Estimated by a model fitted to DFT

We ran surrogate r2SCAN on interstitial Cu in charge state -1 in 4H-SiC and found that its migration enthalpy is 1.4 eV.
When the +3 state of interstitial La atoms in Sc2O3 (Ia-3) (bixbyite) is calculated with ML-r2SCAN, the energy barrier for diffusion (excluding formation) is 2.28 eV.
We ran ML-r2SCAN on Mo migration by the interstitial mechanism in AlAs (F-43m) (zinc-blende, charge +3) and found that its migration enthalpy is 1.88 eV.
When interstitial Ba in the +2 charge state in bulk 2H-WS2 is calculated with ML-estimated r2SCAN, the long-range migration barrier is 1.55 eV.
When vacancy-assisted S on Te sites (with V_Te) carrying total charge 0 in CdTe (zinc-blende) is calculated with ML-predicted r2SCAN, the migration energy is 1.61 eV.
We ran ML-predicted HSE06 on Re_Al + V_Al complex in charge state +1 in Al2O3 (C2/m) (θ-phase) and found that its diffusion barrier is 3.33 eV.
We ran surrogate HSE06 on Pd interstitial [+3] in quartz-type GeO2 and found that its migration barrier is 0.76 eV.
When the +1 state of As_int in Y2O3 (Ia-3) (bixbyite) is calculated with ML-predicted HSE06, the long-range migration barrier is 1.09 eV.
When Nb_i [+3] in SnO2 (rutile) is calculated with surrogate r2SCAN, the long-range migration barrier is 1.18 eV.
We ran ML-estimated r2SCAN on Na on interstitial sites, q = +1 in GaP (zinc-blende) and found that its rate-limiting migration barrier is 1.05 eV.
When potassium migration by the interstitial mechanism in CaF2 (Fm-3m) (fluorite-type, charge +1) is calculated with ML-predicted r2SCAN, the hopping barrier for long-range diffusion is 1.84 eV.
We ran ML-r2SCAN on the +2 state of the Cr interstitial in polar orthorhombic HfO2 and found that its hopping barrier for long-range diffusion is 2.72 eV.
When Fe migration by the interstitial mechanism in Cu2O (Pn-3m) (cuprite, charge +3) is calculated with ML-estimated r2SCAN, the hopping barrier for long-range diffusion is 0.58 eV.
When diffusing Re interstitials [+2] in HfSiO4 (zircon-type) is calculated with ML-estimated HSE06, the kinetic barrier to long-range diffusion is 1.37 eV.
When the -2 state of Ni(Ge) diffusing via V(Ge) in Ge (Fd-3m) (diamond-cubic) is calculated with ML-estimated HSE06, the activation energy for migration is 1.17 eV.
When As_int(-1) in ZrSiO4 (I41/amd) (zircon-type) is calculated with ML-estimated r2SCAN, the kinetic barrier to long-range diffusion is 0.65 eV.
When the +3 state of P on N moving with a neighbouring V_N in β-Si3N4 is calculated with ML-predicted HSE06, the kinetic barrier to long-range diffusion is 3.79 eV.
We ran ML-estimated r2SCAN on Mn(i)^+3 in GaN (P63mc) (wurtzite) and found that its migration enthalpy is 1.38 eV.
When the +2 state of Cr_i in Hf0.5Zr0.5O2 in hafnia's polar orthorhombic form, with Hf and Zr in alternate (001) planes is calculated with ML-predicted r2SCAN, the migration barrier is 2.33 eV.
When In-site P with an adjacent In vacancy, q = -3 in In2O3 (Ia-3) (bixbyite) is calculated with ML-r2SCAN, the diffusion barrier is 2.53 eV.
We ran ML-estimated HSE06 on Fe_i with charge +4 in Ga2O3 (β-phase) and found that its diffusion barrier is 0.9 eV.
When H migration by the interstitial mechanism in ZnTe (F-43m) (zinc-blende, charge -1) is calculated with ML-predicted HSE06, the activation energy for migration is 0.84 eV.
When Si migration by the interstitial mechanism in C (Fd-3m) (diamond-cubic, charge -2) is calculated with ML-predicted r2SCAN, the migration barrier is 3.94 eV.
When Te on O moving with a neighbouring V_O in the -2 charge state in La2O3 (P-3m1) (hexagonal) is calculated with surrogate r2SCAN, the rate-limiting migration barrier is 3.14 eV.
When Fe in interstitial configuration in the 0 charge state in TiO2 (anatase) is calculated with ML-r2SCAN, the energy barrier for diffusion (excluding formation) is 0.79 eV.
When the Al_N-V_N pair in TiN (Fm-3m) (rock-salt) is calculated with surrogate r2SCAN, the diffusion barrier is 3.79 eV.
We ran ML-estimated r2SCAN on N substituting O and migrating via a O vacancy, q = +3 in SiO2 (α-quartz) and found that its migration barrier is 3.12 eV.
When migration of interstitial hydrogen in LaAlO3 (R-3c) (rhombohedral, charge +1) is calculated with ML-r2SCAN, the migration barrier is 0.51 eV.
We ran ML-predicted r2SCAN on Ga_Ni–V_Ni pair in NiSi (Pnma) (orthorhombic) and found that its hopping barrier for long-range diffusion is 2.45 eV.
We ran surrogate r2SCAN on the Ni interstitial carrying total charge +2 in ZnS (F-43m) (zinc-blende) and found that its rate-limiting migration barrier is 0.7 eV.
We ran ML-r2SCAN on the +2 state of the Ag interstitial in GaAs (zinc-blende) and found that its rate-limiting migration barrier is 0.44 eV.
We ran surrogate HSE06 on interstitial Si atoms carrying total charge -2 in zinc-blende ZnSe and found that its kinetic barrier to long-range diffusion is 0.98 eV.